amorphous Ge24Si10S66 | ML-r2SCAN+D3 (remark: a learned potential made the glass) | formation energy per atom (ΔE$_f$) -0.37 eV/atom
amorphous Si42Y29La29 oxide | ML-r2SCAN (remark: a learned potential made the glass) | formation energy per atom (ΔE$_f$) -3.45 eV/atom